Machine-learning estimates for real and hypothetical materials.

orthorhombic Sc2MgIr3 (Cmmm, #65) was studied in ML-DFT-r2SCAN, where its resistivity ρ at 300 K equals 3.48 μΩ cm.
Within ML-r2SCAN+rVV10, amorphous Sn–Ga–Zr–In–O (11.2 at.% Sn, 9 at.% Ga, 8.6 at.% Zr, 7.2 at.% In and 64 at.% O) (remark: a learned potential made the glass) is found to have a volumetric mass density of 6.06 g/cm3.
Within ML-DFT-r2SCAN, hexagonal CaMg3Ge3BiAu4 (P-62m, #189) is found to have an intraband plasma frequency of 4.16 eV.
Within ML-HSE06 + spin-orbit coupling, In0.1875Al0.125Ga0.6875As/Si0.03125Ge0.96875 on GaSb(001) (remark: this method failed a lab check) is found to have a valence-band edge of In0.1875Al0.125Ga0.6875As above that of Si0.03125Ge0.96875 of -0.53 eV.
amorphous Ta–La–O (20.9 at.% Ta, 10.8 at.% La and 68.4 at.% O) was studied in ML-r2SCAN with HSE06's shift (remark: a learned potential made the glass; this method failed a lab check), where its predicted optical gap E_opt from Tauc extrapolation equals 4.92 eV.
LuPd on amorphous HfO2 was studied in ML-DFT-r2SCAN (remark: a learned potential made the glass), where its rigid work of separation equals 3.03 J/m^2.
Within ML-r2SCAN+rVV10, Cs2Cd7SnSe10 (C2/c) is found to have a predicted energy band gap of 1.10 eV.
trigonal magnesium niobate (MgNb2O6) (P312, #149) (at a temperature of 300 K) was studied in ML-DFT-r2SCAN, where its lattice thermal conductivity κl in the absence of isotopic disorder equals 4.6 W/(m·K).
Ti vacancy in PuTi2O6 (C2/m) was studied in ML-r2SCAN with HSE06 band edges (remark: further charges may be stable), where its (+/0) level relative to the valence band maximum equals 0.95 eV.
tetragonal Hf2NbSi2 (P4/mbm, #127) was studied in ML-DFT-r2SCAN, where its predicted energy band gap equals 0.00 eV.
Within ML-DFT-r2SCAN, hexagonal ZrCu3Al2 (P6/mmm, #191) is found to have a bulk modulus B0 of 137 GPa.
Within ML-DFT-r2SCAN, W3Ca on amorphous Al2O3 (remark: a learned potential made the glass; this method failed a lab check) is found to have an effective gate work function φm,eff of 3.29 eV.
NaTaO3/KTa0.5Nb0.5O3 on SrTiO3(001) was studied in an ML model of a dielectric-dependent hybrid + spin-orbit coupling (remark: this method failed a lab check), where its valence-band edge of NaTaO3 above that of KTa0.5Nb0.5O3 equals -0.21 eV.
Within ML-RPBE, the (111) surface of ZrTiAg (P4/nmm) is found to have a RPBE adsorption energy of N of -2.76 eV.
Within ML-DFT-r2SCAN, the (10-1) surface of TlS2 (P21/c) (from the bulk band edges) is found to have an ionization potential of 4.73 eV.
Within ML-r2SCANh, rhombohedral Li2MnWO6 (R3, #146) is found to have a formation energy per atom of -2.21 eV per atom.
InAs0.0625P0.9375/InP on InAs(110) was studied in ML-HSE06 + spin-orbit coupling (remark: this method failed a lab check), where its conduction-band edge of InP above that of InAs0.0625P0.9375 equals 0.03 eV.
Within ML-DFT-r2SCAN, a single B ↔ Zr site swap in tetragonal Zr5B2P (I4/mcm, #140) (charge: 0) is found to have an antisite pair formation energy (nearby sites) of 5.51 eV.
Within ML-DFT-r2SCAN, amorphous SiO2/HfO2 with a mixed-oxide dipole layer (75% Ta, 25% Te) (remark: a learned potential made the glass; this method failed a lab check; the HfO2 is largely crystalline) is found to have a threshold voltage shift of -0.527 V.
Within ML-r2SCAN+rVV10, Y-terminated YB2(0001) (aluminium diboride type) with a CoAl(110) overlayer (remark: this method failed a lab check) is found to have an ideal work of separation of 3.28 J/m^2.
orthorhombic Sc2TiPd(123) (Immm, #71) was studied in ML-DFT-r2SCAN, where its WF equals 3.69 eV.
tetragonal Sr5Ca5Zn2Cd2Bi12(001) (P4mm, #99) was studied in ML-r2SCAN+rVV10, where its γ_surf equals 0.64 J/m^2.
Within ML-r2SCAN+rVV10, monoclinic In6GaBi2 (C2/m, #12) is found to have a shear modulus of elasticity of 7.8 GPa.
amorphous Al–Si–Bi–O (23.4 at.% Al, 11.7 at.% Si, 2.6 at.% Bi and 62.3 at.% O) was studied in ML-r2SCAN+rVV10 (remark: a learned potential made the glass), where its Young's modulus of elasticity equals 108 GPa.